Machine-learning estimates, not calculations

formula, theory, remark, result
hexagonal NiSb(0001)/orthorhombic SrGa2Te4(110), surrogate r2SCAN+rVV10, this method failed a lab check: work of separation, work of separation (WoS) 1.82 J/m^2
rhombohedral ZnPtF6(01-12)/trigonal AlPO4(0001), surrogate r2SCAN+rVV10, -, work of separation (WoS) 0.95 J/m^2
perovskite CaSnO3(001)/tetragonal CuInS2(110), surrogate r2SCAN+rVV10, -, work of separation (WoS) 1.07 J/m^2
P-31c Ti6O(0001) on I4/mcm Nb5Ge3(110), surrogate r2SCAN+rVV10, -, work of separation (WoS) 4.43 J/m^2
Pnma Ca2Si(001) on R-3m B(01-12), surrogate r2SCAN+rVV10, -, work of separation (WoS) 2.31 J/m^2
fluorite-type NiSi2(111)/4H-CdBr2(0001) [4H polytype], surrogate r2SCAN+rVV10, this method failed a lab check: work of separation, work of separation (WoS) 0.29 J/m^2
Al(001) coating on baddeleyite-type HfO2(−111), surrogate r2SCAN+rVV10, this method failed a lab check: a work of adhesion's change between two substrates, interfacial cleavage energy 1.19 J/m^2
Cmcm CsCuO(110) on I4/m CsAgO(101), surrogate r2SCAN+rVV10, -, work of separation (WoS) 0.51 J/m^2
RuAl(110) coating on Al2SiO5(101), surrogate r2SCAN+rVV10, this method failed a lab check: a work of adhesion's change between two substrates, interfacial cleavage energy 1.03 J/m^2
hexagonal LiPd(10-10)/orthorhombic Ag2GeS3(100), surrogate r2SCAN+rVV10, this method failed a lab check: work of separation, work of separation (WoS) 1.42 J/m^2
cubic TiIr3(111)/bcc V(111), surrogate r2SCAN+rVV10, -, work of separation (WoS) 5.36 J/m^2
tetragonal Nb5Si3(110)/α-Al(100), surrogate r2SCAN+rVV10, -, work of separation (WoS) 3.55 J/m^2
hexagonal Hf(0001)/rutile IrO2(110), surrogate r2SCAN+rVV10, -, work of separation (WoS) 5.69 J/m^2
orthorhombic YAlO3(100)/rhombohedral RbDyO2(10-14), surrogate r2SCAN+rVV10, -, work of separation (WoS) 1.23 J/m^2
cubic PtSn2(110)/cubic TbHg(111), surrogate r2SCAN+rVV10, -, work of separation (WoS) 2.12 J/m^2
Al(111) coating on VB(111), surrogate r2SCAN+rVV10, "this method has passed no lab check, and failed one on pairs that react", interfacial cleavage energy 3.54 J/m^2
P6/mmm ThNi2(10-10) on P63/mmc Co(10-11), surrogate r2SCAN+rVV10, -, work of separation (WoS) 3.82 J/m^2
A15 Nb3Te(111)/α-Li3N(11-20), surrogate r2SCAN+rVV10, this method failed a lab check: work of separation, work of separation (WoS) 2.79 J/m^2
I41/amd ScVO4(101) on P-3m1 La2O3(0001), surrogate r2SCAN+rVV10, -, work of separation (WoS) 1.43 J/m^2
Cu3Au(111) coating on KBr(110), surrogate r2SCAN+rVV10, this method failed a lab check: a work of adhesion's change between two substrates, interfacial cleavage energy 0.49 J/m^2
hexagonal Sr(10-10)/B2 YAg(110), surrogate r2SCAN+rVV10, -, work of separation (WoS) 1.2 J/m^2
L21 Co2FeGa(100)/cubic BaSnO3(100), surrogate r2SCAN+rVV10, this method failed a lab check: work of separation, work of separation (WoS) 2.71 J/m^2
cubic Pd3Sn(111)/cubic TlBr(110), surrogate r2SCAN+rVV10, this method failed a lab check: work of separation, work of separation (WoS) 0.82 J/m^2
Fm-3m ThN(100) on Ibam V6Si5(010), surrogate r2SCAN+rVV10, -, work of separation (WoS) 2.51 J/m^2